Within ML-DFT (r2SCAN), LiGa5Se8 in P-42m is found to have an isotopically pure average lattice thermal conductivity at room temperature (r2SCAN, BTE) of 6.9 W/(m·K).

Within ML-DFT (r2SCAN), KNa₄Ca₄V₄O₁₆F in No. 82 (at 300 K) is found to have a lattice thermal conductivity κl in the absence of isotopic disorder of 1.40 W/(m·K).

Hf₂VGa₆H₂₄ in No. 15 (at 300 K) was studied in ML-r2SCAN+U+rVV10, where its lattice thermal conductivity κl in the absence of isotopic disorder equals 1.36 W/(m·K).

NaGdTe₂ in No. 166 (at 300 K) was studied in ML-r2SCAN+rVV10, where its lattice thermal conductivity κl in the absence of isotopic disorder equals 2.65 W/(m·K).

Within ML-DFT (r2SCAN), Cs₄SrU₃O₁₂ in No. 229 (at 300 K) is found to have a lattice thermal conductivity κl in the absence of isotopic disorder of 3.3 W/(m·K).

Within ML-r2SCAN+rVV10, Ca₃Bi₂As₄ in No. 15 is found to have an isotopically pure average lattice thermal conductivity at room temperature (r2SCAN, BTE) of 1.13 W/(m·K).

AgCrZrS₄ in No. 8 (at 300 K) was studied in ML-DFT (r2SCAN), where its lattice thermal conductivity κl in the absence of isotopic disorder equals 1.31 W/(m·K).

PdN₆O₁₄ in No. 14 was studied in ML-DFT (r2SCAN), where its isotopically pure average lattice thermal conductivity at room temperature (r2SCAN, BTE) equals 1.18 W/(m·K).

Sr₃Sn₂O₇ in No. 150 (at 300 K) was studied in ML-DFT (r2SCAN), where its lattice thermal conductivity κl in the absence of isotopic disorder equals 2.11 W/(m·K).

Within ML-r2SCAN+rVV10, Cd₂TeSe in No. 115 is found to have an isotopically pure average lattice thermal conductivity at room temperature (r2SCAN, BTE) of 3.9 W/(m·K).

Within ML-DFT (r2SCAN), BeSiAs₂ in No. 26 (at 300 K) is found to have a lattice thermal conductivity κl in the absence of isotopic disorder of 112 W/(m·K).

In₆Se₇ in No. 3 was studied in ML-r2SCAN+rVV10, where its isotopically pure average lattice thermal conductivity at room temperature (r2SCAN, BTE) equals 0.54 W/(m·K).

Cu2GaAlTe4 in I-4 was studied in ML-r2SCAN+rVV10, where its isotopically pure average lattice thermal conductivity at room temperature (r2SCAN, BTE) equals 12.6 W/(m·K).

Ca₂Ge₂AsP₃ in No. 5 was studied in ML-DFT (r2SCAN), where its isotopically pure average lattice thermal conductivity at room temperature (r2SCAN, BTE) equals 1.33 W/(m·K).

Cd3Te2Se in Imm2 (at 300 K) was studied in ML-r2SCAN+rVV10, where its lattice thermal conductivity κl in the absence of isotopic disorder equals 3.7 W/(m·K).

Within ML-DFT (r2SCAN), Ba₂YAg₃N₂O₁₂ in No. 7 (at 300 K) is found to have a lattice thermal conductivity κl in the absence of isotopic disorder of 1.11 W/(m·K).

Pr₃ScO₆ in No. 148 was studied in ML-DFT (r2SCAN), where its isotopically pure average lattice thermal conductivity at room temperature (r2SCAN, BTE) equals 7.8 W/(m·K).

HfMg₂ZrBi₄S₆O₆ in No. 2 (at 300 K) was studied in ML-DFT (r2SCAN), where its lattice thermal conductivity κl in the absence of isotopic disorder equals 1.89 W/(m·K).

Within ML-DFT (r2SCAN), BaCu₂Ge₃O₉·H₂O in No. 63 is found to have an isotopically pure average lattice thermal conductivity at room temperature (r2SCAN, BTE) of 3.8 W/(m·K).

In₃AlP₄ in No. 215 (at 300 K) was studied in ML-DFT (r2SCAN), where its lattice thermal conductivity κl in the absence of isotopic disorder equals 37 W/(m·K).

Ca2Si5N8 in Cc was studied in ML-DFT (r2SCAN), where its isotopically pure average lattice thermal conductivity at room temperature (r2SCAN, BTE) equals 6.7 W/(m·K).

NaOCN in Cm (at 300 K) was studied in ML-DFT (r2SCAN), where its lattice thermal conductivity κl in the absence of isotopic disorder equals 1.94 W/(m·K).

Within ML-DFT (r2SCAN), Sr₂BiNbO₆ in No. 2 (at 300 K) is found to have a lattice thermal conductivity κl in the absence of isotopic disorder of 1.71 W/(m·K).

Within ML-r2SCAN+rVV10, Cs5SnSb2P in P21/c (temperature: 300) is found to have an isotopically pure average lattice thermal conductivity at room temperature (r2SCAN, BTE) of 0.273 W/(m·K).

CaInAlTe4 in I-4 (at 300 K) was studied in ML-r2SCAN+rVV10, where its lattice thermal conductivity κl in the absence of isotopic disorder equals 0.69 W/(m·K).

Within ML-r2SCAN+rVV10, BaCdZnAs₂ in No. 62 (temperature: 300) is found to have an isotopically pure average lattice thermal conductivity at room temperature (r2SCAN, BTE) of 1.49 W/(m·K).

FeAs₄O₇ in No. 11 (at 300 K) was studied in ML-r2SCAN+U, where its lattice thermal conductivity κl in the absence of isotopic disorder equals 1.78 W/(m·K).

SrFe₂PbS₅ in No. 36 (at 300 K) was studied in ML-DFT (r2SCAN), where its lattice thermal conductivity κl in the absence of isotopic disorder equals 0.79 W/(m·K).

Within ML-DFT (r2SCAN), PbMg15Se8S8 in Fmm2 (at 300 K) is found to have a lattice thermal conductivity κl in the absence of isotopic disorder of 5.2 W/(m·K).

Hf3MoN6 in R3 (at 300 K) was studied in ML-DFT (r2SCAN), where its lattice thermal conductivity κl in the absence of isotopic disorder equals 7.2 W/(m·K).

Sr₂(OH)₂BrCl in No. 1 (at 300 K) was studied in ML-DFT (r2SCAN), where its lattice thermal conductivity κl in the absence of isotopic disorder equals 1.77 W/(m·K).

SrRh₂O₄ in No. 227 (at 300 K) was studied in ML-r2SCAN+U, where its lattice thermal conductivity κl in the absence of isotopic disorder equals 11.6 W/(m·K).